Learned estimates of DFT results:

Q: What does ML-r2SCAN+rVV10 give for triclinic Rb₂Yb₄O₇ [P1̄]?
A: The c_V(298 K) is 0.280 J/(g K).

Q: What does ML-r2SCAN+rVV10 give for monoclinic Ca₂LuRuO₆ [P2₁/c]?
A: The c_V(298 K) is 0.434 J/(g K).

Q: What does ML-r2SCAN give for triclinic SnCuO₃ [P1]?
A: The c_V(298 K) is 0.416 J/(g K).

Q: What does ML-r2SCAN+rVV10 give for tetragonal KAlTe₂ [I4/mcm]?
A: The c_V(298 K) is 0.295 J/(g K).

Q: What does ML-r2SCAN+U give for triclinic RuV(PO₄)₂F₂ [P1̄]?
A: The c_V(298 K) is 0.612 J/(g K).

Q: What does ML-r2SCAN+rVV10 give for tetragonal CaScAg₃Sn₃Te₇ [P4/n]?
A: The c_V(298 K) is 0.219 J/(g K).

Q: What does ML-r2SCAN give for hexagonal Th₅N₆ [P6₃/mcm]?
A: The c_V(298 K) is 0.193 J/(g K).

Q: What does ML-r2SCAN give for hexagonal Rh₃NiAl₃Ge₂ [P6̄2m]?
A: The c_V(298 K) is 0.347 J/(g K).

Task: estimate the ML-r2SCAN+rVV10 result for monoclinic Cs₃SnTe₃ [P2₁/c].
Answer: c_V(298 K) 0.191 J/(g K)

Task: estimate the ML-r2SCAN result for fluorite-type PtIn₂.
Answer: c_V(298 K) 0.171 J/(g K)

Q: What does ML-r2SCAN give for orthorhombic LaNdB₈C [Pmma]?
A: The c_V(298 K) is 0.431 J/(g K).

Q: What does ML-r2SCAN give for orthorhombic LiBiPdPtO₄ [P222]?
A: The c_V(298 K) is 0.271 J/(g K).

Q: What does ML-r2SCAN give for monoclinic RbV₅Se₈ [Cm]?
A: The c_V(298 K) is 0.338 J/(g K).

Task: estimate the ML-r2SCAN+U result for cubic C₃H₃LiMnO₆ [P2₁3].
Answer: c_V(298 K) 0.948 J/(g K)

Task: estimate the ML-r2SCAN result for orthorhombic BiBe₂O₂(PO₄) [Pnma].
Answer: c_V(298 K) 0.433 J/(g K)

Q: What does ML-r2SCAN give for monoclinic Al₈Zn₂Ge₂Se [Pm]?
A: The c_V(298 K) is 0.510 J/(g K).

Q: What does ML-r2SCAN give for monoclinic LaNdAgP₄O₁₄ [P2₁/c]?
A: The c_V(298 K) is 0.480 J/(g K).

Q: What does ML-r2SCAN+rVV10 give for tetragonal Ra₁₀Ir₄O₃ [I4/mmm]?
A: The c_V(298 K) is 0.139 J/(g K).

Q: What does ML-r2SCAN+rVV10 give for cubic K₂CaCl₄ [Fm3̄m]?
A: The c_V(298 K) is 0.641 J/(g K).

Task: estimate the ML-r2SCAN result for orthorhombic CoIrSi [Pnma].
Answer: c_V(298 K) 0.241 J/(g K)

Q: What does ML-r2SCAN give for rhombohedral Mg₂TaO₄ [R3̄]?
A: The c_V(298 K) is 0.449 J/(g K).

Q: What does ML-r2SCAN give for cubic IrZr₆Cl₁₅ [Im3̄m]?
A: The c_V(298 K) is 0.405 J/(g K).

Task: estimate the ML-r2SCAN+rVV10 result for triclinic TaGe₃Au₂S₆O₆ [P1̄].
Answer: c_V(298 K) 0.334 J/(g K)

Task: estimate the ML-r2SCAN result for tetragonal Cu₂HgGeP₄ [I4̄2m].
Answer: c_V(298 K) 0.338 J/(g K)

Task: estimate the ML-r2SCAN result for orthorhombic Ca₂HfO₄ [Pnma].
Answer: c_V(298 K) 0.427 J/(g K)

Task: estimate the ML-r2SCAN result for orthorhombic TiV₂B₄ [Immm].
Answer: c_V(298 K) 0.569 J/(g K)

Q: What does ML-r2SCAN give for orthorhombic Au₂Zn [Pnma]?
A: The c_V(298 K) is 0.159 J/(g K).

Q: What does ML-r2SCAN give for trigonal Zr₃C₂Cl₂ [P3̄m1]?
A: The c_V(298 K) is 0.393 J/(g K).

Task: estimate the ML-r2SCAN result for tetragonal Al₂SnS₄ [I4].
Answer: c_V(298 K) 0.509 J/(g K)

Q: What does ML-r2SCAN give for triclinic Ba₅ZnInIrO₁₀ [P1̄]?
A: The c_V(298 K) is 0.316 J/(g K).

Q: What does ML-r2SCAN give for monoclinic Cs₂BiSbO₆ [C2/m]?
A: The c_V(298 K) is 0.290 J/(g K).

Q: What does ML-r2SCAN+rVV10 give for monoclinic RhGe₂Te₂S₂ [C2/m]?
A: The c_V(298 K) is 0.289 J/(g K).